# Properties predicted by machine learning (not simulated directly)

formula; space group; functional; remark; result
Zr3Se10O16; R-3; ML-r²SCAN+U; -; predicted band-gap energy 1.82 eV
amorphous Fe-Y-B alloy (17 at.% Y and 9 at.% B, balance Fe); -; ML-DFT-r2SCAN; a learned potential made the glass; per-atom formation energy 0.10 eV atom⁻¹